According to an ML model of a dielectric-dependent hybrid with spin–orbit coupling, a LaY₀.₅Al₀.₅O₃/KTaO₃ heterostructure, pseudomorphic on BiAlO₃(001) (remark: this method failed a lab check) has a valence band step from KTaO₃ to LaAl₀.₅Y₀.₅O₃ of 0.22 eV.

At the ML-r²SCAN with HSE06's shift level, glassy indium-selenium-sulfur (48 at.% In, 40 at.% Se and 12 at.% S) (remark: a learned potential made the glass; this method failed a lab check) shows a predicted band gap energy by the Tauc method of 0.93 eV.

At the ML-r2SCAN meta-GGA level, the amorphous HfSiO₄/Zr interface, interfacial oxygen 7 nm⁻² (remark: a learned potential made the glass; this method failed a lab check) shows an effective work function (EWF) of 3.92 eV.

At the ML-r²SCAN+rVV10 level, C₇H₄Fe₃O₅P in #14 shows an electron effective mass m* of 14.6 m_0.

At the ML-r2SCAN meta-GGA level, Na₁₂Be₃Br₁₃Cl₅ in #69 shows a mh* of 4.1 m_0.

At the ML-r2SCAN meta-GGA level, the amorphous ZrO₂/crystalline CrBi interface, interfacial oxygen 4.5 nm⁻² (remark: a learned potential made the glass; this method failed a lab check) shows an effective work function (EWF) of 4.41 eV.

According to ML-r²SCAN with hybrid band edges, amorphous Pt₀.₇Nb₀.₃O₁.₃₁N₀.₅₆ on top of GaN (remark: a learned potential made the glass; this method failed a lab check) has a conduction band step from GaN to Pt₀.₇Nb₀.₃O₁.₃₁N₀.₅₆ of 0.38 eV.

According to ML-HSE06 with spin–orbit coupling, an In₀.₄₃₇₅Ga₀.₅₆₂₅As₀.₅₆₂₅P₀.₄₃₇₅/Ga₀.₅₆₂₅Al₀.₄₃₇₅As heterostructure, pseudomorphic on Al₀.₄₃₇₅Ga₀.₅₆₂₅P(001) (remark: this method failed a lab check) has a conduction band step from In₀.₄₃₇₅Ga₀.₅₆₂₅As₀.₅₆₂₅P₀.₄₃₇₅ to Al₀.₄₃₇₅Ga₀.₅₆₂₅As of 0.15 eV.